Estimated by a model fitted to DFT

According to ML-estimated r2SCAN+rVV10, ZnSe(111)B [F-43m] on KErTe2(0001) [R-3m] has a work of separation of 0.61 J/m².
According to ML-estimated r2SCAN+rVV10, PdTe(10-10) [P63/mmc] on NiWO4(120) [P2/c] (remark: this method failed a lab check: work of separation) has a work of separation of 0.49 J/m².
At the ML-estimated r2SCAN+rVV10 level, Sb2Te(0001) [P-3m1] on W(100) [Im-3m] shows a work of separation of 2.77 J/m².
According to ML-estimated r2SCAN+rVV10, PdF4(010) [Fdd2] on BaGeO3(001) [P212121] has a work of separation of 1.35 J/m².
According to ML-estimated r2SCAN+rVV10, CaSnO3(01-12) [R-3] on CsF(110) [Fm-3m] has a work of separation of 0.8 J/m².
At the ML-estimated r2SCAN+rVV10 level, Ta5B6(010) [Cmmm] on HgCdTe2(100) [P-4m2] [zincblende (110)] (remark: this method failed a lab check: work of separation) shows a work of separation of 1.17 J/m².
At the ML-estimated r2SCAN+rVV10 level, Ni3Si(100) [Pm-3m] on CrB4(100) [Pnnm] shows a work of separation of 5.62 J/m².
At the ML-estimated r2SCAN+rVV10 level, Y2C(0001) [R-3m] on PtIn2(110) [Fm-3m] shows a work of separation of 2.52 J/m².
According to ML-estimated r2SCAN+rVV10, CuI(110) [F-43m] on B6As(10-11) [R-3m] has a work of separation of 1.3 J/m².
According to ML-estimated r2SCAN+rVV10, TiB(210) [Pnma] on Ta(110) [Im-3m] has a work of separation of 4.68 J/m².
At the ML-estimated r2SCAN+rVV10 level, CdSnP2(110) [I-42d] on Li2S(110) [Fm-3m] shows a work of separation of 1.08 J/m².
According to ML-estimated r2SCAN+rVV10, ScSi(111) [Cmcm] on SrMg2As2(10-11) [P-3m1] (remark: this method failed a lab check: work of separation) has a work of separation of 0.99 J/m².
According to ML-estimated r2SCAN+rVV10, InP(110) [F-43m] on CaZrO3(010) [Pnma] has a work of separation of 0.61 J/m².
At the ML-estimated r2SCAN+rVV10 level, CoGa3(001) [P42/mnm] on Sc3InN(100) [Pm-3m] shows a work of separation of 2.96 J/m².
At the ML-estimated r2SCAN+rVV10 level, I4/mmm NbPd3(112) on Pa-3 SrN2O6(111) (remark: this method failed a lab check: work of separation) shows a work of separation of 0.69 J/m².
According to ML-estimated r2SCAN+rVV10, Cu(110) [Fm-3m] on GeAsSe(001) [Pnna] (remark: this method failed a lab check: work of separation) has a work of separation of 1.07 J/m².
According to ML-estimated r2SCAN+rVV10, Ti3AlC2(0001) [P63/mmc] on PtSn2(111) [Fm-3m] has a work of separation of 2.85 J/m².
According to ML-estimated r2SCAN+rVV10, P-6m2 WC(11-20) on I41/amd Sn(110) has a work of separation of 2.67 J/m².
At the ML-estimated r2SCAN+rVV10 level, P21/c Pd7Se2(10-1) on I-42d CaGeN2(001) (remark: this method failed a lab check: work of separation) shows a work of separation of 2.2 J/m².
At the ML-estimated r2SCAN+rVV10 level, Ba2HfS4(001) [I4/mmm] on BaTe(100) [Fm-3m] shows a work of separation of 0.89 J/m².
According to ML-estimated r2SCAN+rVV10, MnPt(110) [P4/mmm] on Ir3Ge7(110) [Im-3m] has a work of separation of 2.84 J/m².
At the ML-estimated r2SCAN+rVV10 level, HfN(100) [Fm-3m] on ScAs(100) [Fm-3m] shows a work of separation of 1.59 J/m².
At the ML-estimated r2SCAN+rVV10 level, La2BiO2(103) [I4/mmm] on Nb2GaC(0001) [P63/mmc] shows a work of separation of 2.35 J/m².
At the ML-estimated r2SCAN+rVV10 level, CoAl(110) on Y-ended YB2(11−21) (aluminium diboride structure) (remark: this method has passed no lab check, and failed one on pairs that react) shows a work of separation of 1.89 J/m².